Formula, Symmetry, Functional, Remark, "Normalized volume derivative of the magnetic moment, (V/M)(dM/dV)"
CoZn2O6, I-4, ML-r2SCAN+U+rVV10, -, 0.36
Ir2 Ni3 Sr1, P6/mmm, ML-r²SCAN, -, 3.74
Co3 Cu4 Fe1 La2, P-4m2, ML-r²SCAN, -, 0.72
Ca1 Co1 F6 Mg1, Fdd2, ML-r2SCAN+U, -, 0.00
YIr2RhSn2, Cmmm, ML-r²SCAN, -, 3.09
B6 Ta2 V1, P6/mmm, ML-r²SCAN, -, 5.87
Ag1 Ga1 Mo1 O4, P4_122, ML-r2SCAN+U, -, 0.29
Ba1 Co1 Ge2 Mg1, I-4m2, ML-r²SCAN, -, 0.77
Mn4 Sm1 Zn8, I4/mmm, ML-r²SCAN, 4f moments left out, 0.67
HfVSn2Te7, Cmmm, ML-r2SCAN+rVV10, -, 0.39
Ir3 Mn11 Nb2 Zr14, P4/mcc, ML-r²SCAN, -, 1.40
FeCu9Ga2, P4/mmm, ML-r²SCAN, -, 0.55
Cu1 Dy3 Ge1 S7, P6_3, ML-r²SCAN, 4f moments left out, 0.16
Ge1 Ru2 Sc6, Fmmm, ML-r²SCAN, -, 0.54
TiNi4Al5, P4/mmm, ML-r²SCAN, -, 4.58
Ti5V4In3Mo2Ru2, P4/mmm, ML-r²SCAN, -, 3.62
Sc3NbV8, P1, ML-r²SCAN, -, 5.44
MnNi3Ga4, P4/mmm, ML-r²SCAN, -, 1.15
CdRuO3, Im-3, ML-r²SCAN, -, 0.36
La3Mo4O12, R-3, ML-r2SCAN+U, -, 0.29
B10 H8 Mn1 N14, Cm, ML-r2SCAN+rVV10, -, 0.13
CaNiW2O8, P-1, ML-r²SCAN, -, 0.00
Cr5 Li1 Se8, C2/m, ML-r²SCAN, -, 0.37
Hf1 Mn1 Rh2, R-3, ML-r²SCAN, -, 0.34